Surrogate-model predictions

Formula; Method; Remark; Work of separation [J/m²]
P-3m1 Ta2C(0001) covered by Fm-3m HoS(100); ML-predicted r2SCAN+rVV10; -; 2.36
R-3m RbDyS2(0001) covered by R-3m TlBiTe2(0001); ML-predicted r2SCAN+rVV10; -; 0.51
P6_3/mmc InGaO3(10-12) covered by Fm-3m BaSe(100); ML-predicted r2SCAN+rVV10; -; 0.74
R-3c Ga2O3(01-12) covered by I4/mmm NbPd3(101); ML-predicted r2SCAN+rVV10; this method failed a lab check: work of separation; 3.26
Pnma Nb2C(100) covered by Pnma NiSi(011); ML-predicted r2SCAN+rVV10; -; 4.67
P6_3/mcm Zr5Al3C(10-10) covered by Pm-3m CoGa(110); ML-predicted r2SCAN+rVV10; -; 3.49
I4/mmm WSi2(001) on I4/mcm Ba3SiO5(001); ML-predicted r2SCAN+rVV10; this method failed a lab check: work of separation; 1.56
Pbcn W2C(010) covered by Fm-3m Ir(111); ML-predicted r2SCAN+rVV10; -; 5.72